# Machine-learning estimates for real and hypothetical materials

Calculations on La2CuRu5Rh2O18 in C2/m with ML-DFT (r2SCAN) yield a cohesive energy of 5.34 eV per atom.
Calculations on Cr2MoAs6 (chromium molybdenum arsenide) in I4/m with ML-DFT (r2SCAN) yield a C11 of 198 GPa.
Calculations on I-42d CuBSe2(110) on R-3m Bi2GeTe4(0001) with ML-r2SCAN+rVV10 yield a smallest cross-interface atomic separation of 3.35 Å.
With ML-r2SCAN+U+rVV10 and HSE06, we obtain for CsAlBr4 in Pnma a wavenumber ν̃ of the most intense IR line of 419 1/cm.
Calculations on W3SnTe4Se4 in P3m1 with ML-r2SCAN and r2SCAN+rVV10 yield a sub-bandgap reflectance of 0.331.
With ML-DFT (r2SCAN), we obtain for FrAg4S3 (francium silver sulfide) in P4/mmm an imaginary dielectric function ε2 (interband only) at 5 eV of 6.56.
With ML-DFT (r2SCAN), we obtain for the Sc-Ta-Ti compound Sc2TaTi6 in P6/mmm a longitudinal sound velocity of 5.59 km/s.
With ML-DFT (r2SCAN), we obtain for Ca4MnNiGe4 (calcium manganese nickel germanide) in Cm an imaginary dielectric function ε2 (interband only) at 1 eV of 16.3.